Predictions of a model fitted to DFT for materials that may not exist (not first-principles results).

| Compound | Symmetry | System | Theory | E_vac − E_F [eV] |
|---|---|---|---|---|
| Ta3RuCu2(100) surface | Fmm2, #42 | - | ML-r2SCAN meta-GGA | 4.6 |
| Er5Rh4Ge10(201) surface | P4/mbm, #127 | - | ML-r2SCAN meta-GGA | 4.1 |
| Mo2Ni | Fddd | (130) surface | ML-r2SCAN meta-GGA | 4.6 |
| Na4Au2O(001) surface | P4/nmm, #129 | - | ML-r2SCAN meta-GGA | 2.5 |